{"formula": "La2Co3GeTeAu", "sg": "Pmmm", "xc": "ML-r²SCAN+rVV10", "reflectance (dip in reflectance) [%]": 41}